Estimates for ideal, clean interfaces

* NiAl(110)/baryte-type BaSO4(100): surrogate r2SCAN+rVV10 (remark: this method failed a lab check: a work of adhesion's change between two substrates) separation work 0.5 J/m²
* NaCl(100) (Fm-3m) with a Mn2Au(001) (I4/mmm) overlayer: surrogate r2SCAN+rVV10 (remark: this method failed a lab check: work of separation) ideal work of separation (W_sep) 0.4 J/m²
* AgMg(110) on ZrSi(111) (FeB structure): surrogate r2SCAN+rVV10 (remark: this method has passed no lab check, and failed one on pairs that react) separation work 2.1 J/m²
* Pd3S(001) (Cmcm) with a Zr(0001) (P63/mmc) overlayer: surrogate r2SCAN+rVV10 ideal work of separation (W_sep) 4.1 J/m²
* ThGe(100) (Fm-3m) with a HfGe2(010) (Cmcm) overlayer: surrogate r2SCAN+rVV10 ideal work of separation (W_sep) 2 J/m²
* CuAl2(211) (I4/mcm) with an ErSb(100) (Fm-3m) overlayer: surrogate r2SCAN+rVV10 ideal work of separation (W_sep) 1.4 J/m²
* K2Te(110) (Fm-3m) with a Mg(0001) (P63/mmc) overlayer: surrogate r2SCAN+rVV10 (remark: this method failed a lab check: work of separation) ideal work of separation (W_sep) 0.4 J/m²
* YGe(010) (Cmcm) with a MoC(10-10) (P-6m2) overlayer: surrogate r2SCAN+rVV10 ideal work of separation (W_sep) 3 J/m²
* HfZrO4(001) (P21) [ferroelectric hafnia (100)] with a LiTl(110) (Pm-3m) overlayer: surrogate r2SCAN+rVV10 (remark: this method failed a lab check: work of separation) ideal work of separation (W_sep) 1 J/m²
* YSi2(001) (I41/amd) with a BaPd(010) (Cmcm) overlayer: surrogate r2SCAN+rVV10 ideal work of separation (W_sep) 1.4 J/m²
* GeTe(110) (Fm-3m) with a TiSi2(010) (Cmcm) overlayer: surrogate r2SCAN+rVV10 (remark: this method failed a lab check: work of separation) ideal work of separation (W_sep) 1.8 J/m²
* Ba5Sb4(100) (Cmce) with a TaB(010) (Cmcm) overlayer: surrogate r2SCAN+rVV10 (remark: this method failed a lab check: work of separation) ideal work of separation (W_sep) 2.3 J/m²